Rough figures, taken from calculations and perturbed at random.

Next is a defect pair of a Ga substitutional on Si and an As substitutional on Si in low quartz (SiO2), where approximate HSE06 puts the binding energy (positive if they attract) (Fermi level at mid-gap) at 1.6 eV.
In this work, the segregation energy from the bulk for substitutional Ga on Ge site 3, coordinated by 1 Ti, 2 Ge and 1 Si, in atomic layer 1 of the Si0.5Ge0.5/amorphous Ti0.33(Si,Ge)0.67 interface (sample 2) at the approximate r2SCAN (VASP, relaxed) level is about -0.2 eV.
The short answer is that the approximate r2SCAN top of the highest hop in which the guest moves for F migration by the vacancy mechanism in La2O3 (P-3m1, hexagonal, on O's site, paired with a vacancy of O, charge +1) (remark: At the highest saddle the closed shell isn't the lowest electronic state; In r2SCAN a state with 2 unpaired electrons is lower at the lowest form or the saddle, and no path was calculated in it) is 1.5 eV.
For reference, the approximate HSE06 + spin-orbit coupling hole barrier from the first layer into the second for AlAs0.4375P0.5625/GaP on GaP(001) is -0.2 eV.
Applied to B in Au at 500 K, approximate r2SCAN gives the free energy of segregation to grain boundaries as about -0.48 eV.
Using approximate r2SCAN, we find that the segregation energy (from the interior of Si0.5Ge0.5) for an interfacial Pb_Ge or Pb_Si defect in the Si0.5Ge0.5/Si(110) heterostructure (impurity sheet density 0.6×10¹⁴ cm⁻²) (remark: the alloy is an ordered stand-in) is 0.0 eV.
In this work, the migration barrier (within the (0 0 1) plane) for diffusion of interstitial As in ZnO (P6_3mc, No. 186, wurtzite, triply positive) (remark: In r2SCAN a form with the displaced host atom further from the guest, or the host further rearranged, lies up to 0.4 eV below the lowest compact form) at the approximate HSE06 level is about 0.99 eV.
Result for Al on Ge's site next to F on O's site in alpha-quartz GeO2 (P3121) (remark: Al_Ge–F_O(-2) is lower with its parts further apart), approximate r2SCAN level, metastable transition level above valence band (-1/-2): 5.10 eV.
[approximate dielectric-dependent hybrid + spin-orbit coupling] The hole barrier from the first layer into the second for the PbSnO3/K0.5Ag0.5TaO3 interface, strained to PbSnO3 (001) is about 0.3 eV.
Q: What is the approximate r2SCAN (VASP, relaxed, spin orbit: False) segregation energy from the bulk for the In-doped a-Ni0.50Si0.50/Si contact (sample 3, dopant on Si site 4 in plane 4, with 4 Si neighbors)? A: -0.13 eV.
Turning to the Rh(110)/ML WSe2 junction, the approximate r2SCAN+rVV10 unrelaxed work of separation amounts to 1.66 J/m².
